Surrogate-model predictions

{"compound": "V3B2(100) on a Tm(10-10) substrate", "method": "ML-r2SCAN+rVV10", "work of separation [J/m²]": 3.61}
{"compound": "AgScO2(0001) on an InGaO3(0001) substrate", "method": "ML-r2SCAN+rVV10", "work of separation [J/m²]": 2.34}
{"compound": "Cu2GeTe3(121) on a Cr2AlC(0001) substrate", "method": "ML-r2SCAN+rVV10", "work of separation [J/m²]": 2.85}
{"compound": "Zn(0001)/CdF2(111)", "method": "ML-r2SCAN+rVV10", "remark": "this method failed a lab check: a work of adhesion's change between two substrates", "work of separation [J/m²]": 0.65}
{"compound": "RhSi(100) on a ZrNi3(10-11) substrate", "method": "ML-r2SCAN+rVV10", "work of separation [J/m²]": 3.84}
{"compound": "Ti(0001) on a Gd3NbO7(100) substrate", "method": "ML-r2SCAN+rVV10", "remark": "this method failed a lab check: work of separation", "work of separation [J/m²]": 2.73}
{"compound": "LiPb(10-11) on a Li3Sb(100) substrate", "method": "ML-r2SCAN+rVV10", "remark": "this method failed a lab check: work of separation", "work of separation [J/m²]": 0.93}
{"compound": "CuAl2(101) on a Sc2Si2O7(010) substrate", "method": "ML-r2SCAN+rVV10", "remark": "this method failed a lab check: work of separation", "work of separation [J/m²]": 1.28}
{"compound": "Aem2 Ta3S2(010) on F-43m GaP(110)", "method": "ML-r2SCAN+rVV10", "remark": "this method failed a lab check: work of separation", "work of separation [J/m²]": 0.27}
{"compound": "Bi(0001)/α-cristobalite-type SiO2(001)", "method": "ML-r2SCAN+rVV10", "remark": "this method failed a lab check: a work of adhesion's change between two substrates", "work of separation [J/m²]": 0.6}
{"compound": "SiTe2(10-10) on an In(101) substrate", "method": "ML-r2SCAN+rVV10", "work of separation [J/m²]": 0.28}
{"compound": "Fm-3m Fe3Al(110) on P63/mmc V2GaC(0001)", "method": "ML-r2SCAN+rVV10", "work of separation [J/m²]": 5.19}